# Learned estimates of DFT results for possibly hypothetical materials (not calculations)

orthorhombic ZnSiO$_{3}$ (P2$_{1}$2$_{1}$2$_{1}$, No. 19) by ML-r2SCAN -> bulk modulus B$_{0}$ 58 GPa